Surrogate-model predictions

At the ML-HSE06 level, a single Al vacancy with a vacancy on the Al sublattice as its nearest neighbour in theta-Al2O3 [C2/m] shows a binding energy (positive if they attract) (v_Al(-2) + v_Al(-1) → v_Al–v_Al(-3)) of 0.08 eV.
According to ML-r2SCAN, the interstitial S atom [0] in Y2O3 (bixbyite) has a migration energy of 1.31 eV.
At the ML-estimated HSE06 level, substitutional Al on the Hf sublattice next to a N atom at an interstitial site in HfO2 [Pca21] shows a binding energy (attraction positive) for Al_Hf(-1) + N_i(-1) → Al_Hf–N_i(-2) of 0.13 eV.
At the estimated HSE06 level, N on C's site next to Pt on C's site in 3C-SiC (remark: shallow levels aren't counted) shows a thermodynamic 0/-1 level above the valence band of 1.81 eV.
At the ML-predicted r2SCAN level, Ru on Si moving with a neighbouring V_Si in NiSi2 [Fm-3m] (fluorite-type) shows a long-range migration barrier of 2.03 eV.
According to surrogate HSE06, the first-neighbour pair formed by a single Zr atom replacing Ge and Sr occupying one Ge site in rutile GeO2 has a fixed-charge binding energy for Sr_Ge(+1) + Zr_Ge(0) → Sr_Ge–Zr_Ge(+1) of 0.3 eV.
According to estimated HSE06, the nearest-neighbour configuration of C at an interstitial site and one Sn atom in place of a host B atom in h-BN [P63/mmc] (remark: shallow levels aren't counted) has a transition level above valence band (-1/-3) of 5.46 eV.
At the ML-estimated r2SCAN level, Ti in interstitial configuration with charge +4 in Ge (diamond-cubic) shows a migration barrier of 1.21 eV.
According to ML-predicted HSE06, the nearest-neighbour pair of one K atom in an interstitial position and Re substituting for Ti in tetragonal SrTiO3 has a stabilization energy of the pair in Re_Ti(+2) + K_i(+1) → Re_Ti–K_i(+3) of -0.09 eV.
According to ML-HSE06, substitutional Ge on the Zr sublattice paired with an extra, interstitial N atom in monoclinic ZrO2 has a neutral binding energy of 0.77 eV.
According to estimated HSE06, Y at a site normally held by Zn next to an empty Zn lattice site in InGaZnO4 [P2/m] (an ordered alloy) has an equilibrium binding energy at the conduction band's bottom of 1.07 eV.
At the surrogate r2SCAN level, the Re_Al–V_Al complex with charge +1 in AlAs [F-43m] (zinc-blende) shows a migration enthalpy of 2.27 eV.